Machine-learning estimates, not calculations

ML-r²SCAN+rVV10 gives Fd-3m LaPt2(111) on P63/mmc WSe2(0001) (remark: this method failed a lab check: work of separation) a work of interfacial separation of 1.2 J/m². ML-r²SCAN+rVV10 gives Rh(001) on a RuB2(110) substrate (remark: this method has passed no lab check, and failed one on pairs that react) a work of separation (WoS) of 5 J/m². ML-r²SCAN+rVV10 predicts that PtSn(10-10) (P63/mmc) grown on CuS2(100) (Pa-3) has a work of interfacial separation of 0.8 J/m². ML-r²SCAN+rVV10 predicts that Ta(111) (Im-3m) grown on VNi3(101) (I4/mmm) has a work of interfacial separation of 5.6 J/m². ML-r²SCAN+rVV10 predicts that Co2FeGa(111) (Fm-3m) grown on Al(111) (Fm-3m) has a work of interfacial separation of 4.2 J/m². ML-r²SCAN+rVV10 predicts that Fe2B(101) (I4/mcm) grown on ZnO(10-10) (P63mc) (remark: this method failed a lab check: work of separation) has a work of interfacial separation of 1.7 J/m². ML-r²SCAN+rVV10 gives ThO2(111) (Fm-3m) grown on ZnS(110) (F-43m) a work of interfacial separation of 0.6 J/m². ML-r²SCAN+rVV10 predicts that Fd-3m ScNi2(111) on Fm-3m GeTe(111) (remark: this method failed a lab check: work of separation) has a work of interfacial separation of 2.8 J/m². ML-r²SCAN+rVV10 gives C2/m NbSb2(001) on Pm-3m RbCaF3(110) (remark: this method failed a lab check: work of separation) a work of interfacial separation of 1 J/m². ML-r²SCAN+rVV10 predicts that NbP(001) (I41md) grown on VN(100) (Fm-3m) has a work of interfacial separation of 3.2 J/m². ML-r²SCAN+rVV10 predicts that AuSn(0001) (P63/mmc) grown on BaMg2Bi2(0001) (P-3m1) (remark: this method failed a lab check: work of separation) has a work of interfacial separation of 1.5 J/m². ML-r²SCAN+rVV10 predicts that ZrO2(110) (P21/c) grown on Rb2HgO2(101) (I4/mmm) has a work of interfacial separation of 1.1 J/m². ML-r²SCAN+rVV10 gives PrH2(110) (Fm-3m) grown on GaAs(100) (F-43m) (remark: this method failed a lab check: work of separation) a work of interfacial separation of 1.6 J/m². ML-r²SCAN+rVV10 gives TaSe3(001) (P21/m) grown on Ni3Se2(01-12) (R32) a work of interfacial separation of 0.4 J/m². ML-r²SCAN+rVV10 gives Zr3AlN(021) (Cmcm) grown on Co(100) (Fm-3m) a work of interfacial separation of 4.2 J/m². ML-r²SCAN+rVV10 predicts that Ibam Ti6Ge5(010) on Pnma CoB(210) has a work of interfacial separation of 3 J/m². ML-r²SCAN+rVV10 gives CrO2(110) (P42/mnm) grown on WC(10-10) (P-6m2) a work of interfacial separation of 1.4 J/m². ML-r²SCAN+rVV10 gives Pm-3m ScAl3(111) on Pm-3m TbZn(110) a work of interfacial separation of 2.2 J/m². ML-r²SCAN+rVV10 gives Sc2C(01-11) (P-3m1) grown on AuZn(100) (Pm-3m) a work of interfacial separation of 2.7 J/m². ML-r²SCAN+rVV10 predicts that P-3m1 Co2AlSi2(0001) on P63/mmc Sc2O2S(0001) (remark: this method failed a lab check: work of separation) has a work of interfacial separation of 0.6 J/m². ML-r²SCAN+rVV10 predicts that Au(111) (Fm-3m) grown on NdGa2(10-12) (P6/mmm) has a work of interfacial separation of 2.4 J/m². ML-r²SCAN+rVV10 gives Ta(100) (Im-3m) grown on CaI2(0001) (P-3m1) (remark: this method failed a lab check: work of separation) a work of interfacial separation of 0.3 J/m². ML-r²SCAN+rVV10 gives IrGe(101) (Pnma) grown on PdHg(111) (P4/mmm) a work of interfacial separation of 2.4 J/m². ML-r²SCAN+rVV10 gives NbSb2(10-1) (C2/m) grown on Pd2B(110) (Pnnm) a work of interfacial separation of 1.7 J/m².